Within ML-r²SCAN, Zn3In8Ga4P12O3 (space group P-1) (at 300 K) is found to have a lattice thermal conductivity κ_pure of isotopically pure material of 6.3 W/(m K).
Within ML-HSE, Mg2CrI6 (space group P42/mnm) is found to have an ε∞ of 4.33.